# Values estimated by a neural network (not calculations)

According to ML-DFT-r2SCAN, Rb3CeU2O9 [P3m1] has a formation energy of -3.1 eV/atom.

According to ML-DFT-r2SCAN, Sr3TaO2N2H [P21/c] has a formation energy of -2.0 eV/atom.

According to ML-r2SCAN+rVV10, BaVO3(OH) [Pc] has a formation energy of -2.6 eV/atom.

At the ML-DFT-r2SCAN level, HfMg6Sn3As2O19 [Cm] shows a formation energy of -2.4 eV/atom.

According to ML-DFT-r2SCAN, InSbCd2 [P63/mmc] has a formation energy of 0.0 eV/atom.

According to ML-DFT-r2SCAN, Sc3MgAg4 [Im-3m] has a formation energy of -0.2 eV/atom.

According to ML-r2SCAN+U, Nb3VO8 [Cmmm] has a formation energy of -2.8 eV/atom.

According to ML-DFT-r2SCAN, CsTa28Nb16Bi8 [P-4m2] has a formation energy of 0.0 eV/atom.

According to ML-DFT-r2SCAN, Y2CoGa [P21/m] has a formation energy of -0.4 eV/atom.

At the ML-DFT-r2SCAN level, Li3Te6O11 [P-3m1] shows a formation energy of -1.2 eV/atom.

At the ML-DFT-r2SCAN level, YIn3O6 [Ibca] shows a formation energy of -2.3 eV/atom.

According to ML-DFT-r2SCAN, Pb2OsO5 [Immm] has a formation energy of -1.1 eV/atom.

At the ML-DFT-r2SCAN level, V7Sn3Cr2 [I4/mmm] shows a formation energy of -0.1 eV/atom.

At the ML-DFT-PBEsol level, V6CoN4 [Pn-3m] shows a formation energy of -1.0 eV/atom.

At the ML-r2SCAN+rVV10 level, BaSnO [P4/nmm] shows a formation energy of -1.9 eV/atom.

At the ML-r2SCAN+rVV10 level, LiCdUCl6 [P312] shows a formation energy of -1.9 eV/atom.

According to ML-r2SCAN+rVV10, Sb2As3Se9 [P21/c] has a formation energy of -0.2 eV/atom.

According to ML-DFT-r2SCAN, Mg3Al3ZnGeSb3Se5 [R3m] has a formation energy of -0.8 eV/atom.

At the ML-DFT-PBEsol level, Mg9Sc6PdPt2 [P-3m1] shows a formation energy of -0.4 eV/atom.

According to ML-DFT-r2SCAN, LaFeCoRhO6 [P63/mmc] has a formation energy of -1.9 eV/atom.

At the ML-DFT-r2SCAN level, CdSeO4·H2O [P21/c] shows a formation energy of -1.0 eV/atom.

According to ML-DFT-r2SCAN, EuMoS4 [P-6m2] has a formation energy of -1.2 eV/atom.

At the ML-DFT-r2SCAN level, Ba2In2Ga [C2/m] shows a formation energy of -0.5 eV/atom.

At the ML-r2SCAN+rVV10 level, Ga16H30Al2N2O2 [P-1] shows a formation energy of -0.2 eV/atom.